Approximate values from a learned model for known or invented materials (not calculations)

Compound, Space group, System, Theory, Remark, (1+/0) donor level above the valence band [eV]
TaO(PO4), Cmcm, point defect Ta_P, ML-r2SCAN with HSE06 band edges, further charges may be stable, 1.45
CaCuSF, P4/nmm, point defect Co_Cu, ML-r2SCAN with HSE06 band edges, further charges may be stable, 1.17
FeGeOTe, P212121, point defect Br_O, ML-HSE06, further charges may be stable, 0.65
PdO2, P42/mnm, Sc on Pd's site, ML-PBE0, further charges may be stable, 0.23
CaMgGe, Pnma, point defect Mg_i, ML-HSE06, further charges may be stable, 0.26
Ag2W2O7, P-1, point defect Pd_O, ML-r2SCAN with HSE06 band edges, further charges may be stable, 1.47
Mg3B2N4, Ibam, point defect Mg_i, ML-HSE06, further charges may be stable, 3.23
Sr2GaGeN, P21/m, O on N's site, ML-r2SCAN with HSE06 band edges, further charges may be stable, 0.46
Be2TeSe, I-42d, point defect Be_i, ML-DD-RSH-CAM, further charges may be stable, 2.24
CdMg3Te4, P-43m, point defect Te_Cd, ML-r2SCAN+rVV10 with HSE06 band edges, further charges may be stable, 0.80
Al2Ge2O7, C2/c, point defect Dy_Al, ML-r2SCAN with HSE06 band edges, further charges may be stable; 4f levels left out, 1.21
ZnPtO3, R3c, point defect H_i, ML-r2SCAN with HSE06 band edges, further charges may be stable, 2.20